# Surrogate-model predictions for possibly hypothetical materials

At the ML-r2SCAN level, the (310) facet of Ti-Ag compound Ti$_5$Ag$_3$ (I4/mmm) shows an E$_{surf}$ of 1.77 J m-2.
At the ML model of a dielectric-dependent hybrid + spin-orbit coupling level, a KTa$_x$Sb$_{1-x}$O$_3$ (x = 0.25)/KTa$_x$Sb$_{1-x}$O$_3$ (x = 0.75) heterostructure, coherently strained to (001)-oriented SrZrO$_3$ (remark: this method failed a lab check) shows an E$_c$(KTa$_{0.75}$Sb$_{0.25}$O$_3$) - E$_c$(KTa$_{0.25}$Sb$_{0.75}$O$_3$) of 1.37 eV.
According to ML-r²SCAN+U+rVV10, the (-121) facet of manganese vanadium zinc oxide MnVZnO$_4$ (P1) has an ionization energy of 4.96 eV.
At the ML-r2SCAN level, SrThP$_2$S$_8$ (P4$_2$/mbc) (temperature: 300) shows a κ$_L$ (avg., isotopically pure, 300 K, r2SCAN-BTE) of 1.67 W/(m·K).